Machine-learning estimates, not calculations

Y (0001) in contact with wolframite-type ZnWO4 (010)
functional: ML-r2SCAN+rVV10
remark: this method failed a lab check: a work of adhesion's change between two substrates
work of separation: 2.8 J/m²

L21 Co2FeAl (110)/cubic ScPd3 (110) junction
functional: ML-r2SCAN+rVV10
work of separation: 3.8 J/m²